Estimated by a model fitted to DFT

{"formula": "diamond cubic Si", "sg": "Fd-3m", "case": "Pd on Si's site next to Pt on Si's site", "xc": "ML-HSE06", "neutral-state association energy [eV]": 1.22}